Estimated by a model fitted to DFT

{"formula": "bixbyite In2O3", "case": "nearest-neighbor pair of a Sn_In substitution and Hf substituting for In", "xc": "estimated HSE06", "neutral complex dissociation energy [eV]": -0.34}